{"compound": "glassy Ge0.52Zr0.48O2", "method": "ML-r²SCAN with HSE06's shift", "remark": "a learned potential made the glass; this method failed a lab check", "predicted E_Tauc [eV]": 5.15}